{"compound": "Cu3CrS4", "space_group": "P-43m", "method": "ML-r²SCAN", "plasma frequency ω_p [eV]": 1.27}
{"compound": "Cu₂C₃Ba₃H₃Br₂", "space_group": "Cmc2₁, No. 36", "method": "ML-r²SCAN", "compression modulus [GPa]": 38.4}